Output of a DFT surrogate

Calculations on the Ca-Cu-In compound CaCu3In2 (space group #12) with ML-r²SCAN yield an elastic stiffness C13 of 48 GPa.
Calculations on AlHf4C2Sb (space group #187) with ML-r²SCAN yield an elastic stiffness C13 of 90 GPa.
With ML-r²SCAN, we obtain for La5Al3Cu6Si2Ru4 (space group #12) an elastic stiffness C13 of 62 GPa.
With ML-r²SCAN, we obtain for the La-Ag-Zn compound La4Ag3Zn (space group #25) an elastic stiffness C13 of 40 GPa.
With ML-r²SCAN, we obtain for the Sc-Pt-Sn compound ScPtSn5 (space group #123) an elastic stiffness C13 of 63 GPa.
With ML-r²SCAN, we obtain for Ni6Ta5Ge3As2C3 (space group #131) an elastic stiffness C13 of 131 GPa.
With ML-r²SCAN, we obtain for Sc2S3 (scandium sulfide) (space group #11) an elastic stiffness C13 of 40 GPa.
With ML-r²SCAN, we obtain for Pd4AgSi3 (palladium silver silicide) (space group #6) an elastic stiffness C13 of 122 GPa.
With ML-r²SCAN, we obtain for the Mg-Ni-Pt-Al compound Mg3NiPt2Al3 (space group #189) an elastic stiffness C13 of 94 GPa.
Calculations on V2N7 (vanadium nitride) (space group #12) with ML-r²SCAN yield an elastic stiffness C13 of 38 GPa.
Calculations on Zr3Sb5 (zirconium antimonide) (space group #63) with ML-r²SCAN yield an elastic stiffness C13 of 61 GPa.
With ML-r²SCAN+rVV10, we obtain for Ba3Ag2Sb4 (barium silver antimonide) (space group #12) an elastic stiffness C13 of 23 GPa.
Calculations on the Y-Co-In compound YCoIn2 (space group #63) with ML-r²SCAN yield an elastic stiffness C13 of 70 GPa.
With ML-r²SCAN, we obtain for the La-Rh-Pt-Be compound La2RhPt3Be4 (space group #115) an elastic stiffness C13 of 106 GPa.
Calculations on YInHgS4 (space group P21/m) with ML-r²SCAN+rVV10 and r²SCAN yield an elastic stiffness C13 of 37 GPa.
Calculations on C6F3FeSe2O5 (space group #15) with ML-r²SCAN+rVV10 yield an elastic stiffness C13 of 10 GPa.
Calculations on Ca2Ni2Ge3 (calcium nickel germanide) (space group #12) with ML-r²SCAN yield an elastic stiffness C13 of 46 GPa.
With ML-r²SCAN+rVV10, we obtain for Pt12H26Se2 (space group #119) an elastic stiffness C13 of 77 GPa.
With ML-r²SCAN+rVV10, we obtain for Ge2H3InO5 (space group #14) an elastic stiffness C13 of 19 GPa.
With ML-r²SCAN+U+rVV10, we obtain for Tl3W2Cl9 (thallium tungsten chloride) (space group #194) an elastic stiffness C13 of 12 GPa.
With ML-r²SCAN+rVV10, we obtain for Ba2CuAs2 (space group Ama2) an elastic stiffness C13 of 29 GPa.
Calculations on the La-Sc-Mg compound La2Sc2Mg (space group #166) with ML-r²SCAN yield an elastic stiffness C13 of 14 GPa.
With ML-r²SCAN+rVV10, we obtain for Ga4ZnN10H10I2 (space group #2) an elastic stiffness C13 of 14 GPa.
Calculations on Pt14In6Al9Sc3Ba6 (space group #123) with ML-r²SCAN yield an elastic stiffness C13 of 54 GPa.